Neural-network predictions for real and hypothetical materials.

1. AlGaK2Te4 [I-4]: ML-r2SCAN+rVV10 hole eff. mass 0.62 m_e
2. HfK4Np2Si3Te4 [Cc]: ML-r2SCAN+rVV10 hole eff. mass 3.7 m_e
3. Br2Cl4Cs2Pb [I4/mmm]: ML-r2SCAN+rVV10 hole eff. mass 1.87 m_e
4. FeMn3Mo2O6Se2 [P1]: ML-r2SCAN+U hole eff. mass 5.3 m_e
5. Cl6Ga2H36N2Sb26 [P-1]: ML-r2SCAN+rVV10 hole eff. mass 1.41 m_e
6. Gd2LaLuRb4Te8 [P-3m1]: ML-r2SCAN+rVV10 hole eff. mass 0.65 m_e
7. C5H3O3 [P212121]: ML-r2SCAN+rVV10 hole eff. mass 7.4 m_e
8. Ge2LaLuO7 [P21/c]: ML-r2SCAN hole eff. mass 5.9 m_e
9. O28Si8Ti7V [C2]: ML-r2SCAN hole eff. mass 30.5 m_e
10. Be4CsO16P4Rb3 [P-1]: ML-r2SCAN hole eff. mass 17.6 m_e
11. AlErPbSe3 [Cmcm]: ML-r2SCAN hole eff. mass 0.50 m_e
12. C10H11ClN2O2S [P-1]: ML-r2SCAN+rVV10 hole eff. mass 9.8 m_e
13. AuCr4GaS8 [F-43m]: ML-r2SCAN hole eff. mass 2.57 m_e
14. Ag24F8OS7 [R3]: ML-r2SCAN, without spin-orbit coupling, averaged at 300 K, over all directions average hole effective mass 2.07 m_e
15. FeO4SiSr [Cmcm]: ML-r2SCAN+U hole eff. mass 9.9 m_e
16. ordered MgTe0.75Se0.25 [F-43m]: ML-r2SCAN+rVV10 hole eff. mass 1.10 m_e
17. Na15O5P5S9Se6 [C2/m]: ML-r2SCAN hole eff. mass 4.3 m_e
18. Co2(W2O4)(HPO4)2·4H2O [P21/c]: ML-r2SCAN+U+rVV10 hole eff. mass 11.1 m_e
19. F8KLi2Si [P-1]: ML-r2SCAN hole eff. mass 12.8 m_e
20. AlGaNi2S5 [R3m]: ML-r2SCAN+rVV10 hole eff. mass 1.65 m_e
21. Cl10Gd6Ru [P-1]: ML-r2SCAN+rVV10 hole eff. mass 3.3 m_e
22. ClO12Ra4 [Im-3]: ML-r2SCAN hole eff. mass 2.87 m_e
23. Br2COS [P21/c]: ML-r2SCAN+rVV10 hole eff. mass 4.4 m_e
24. Ag10Rb3Sb3Se14 [R-3c]: ML-r2SCAN+rVV10 hole eff. mass 0.98 m_e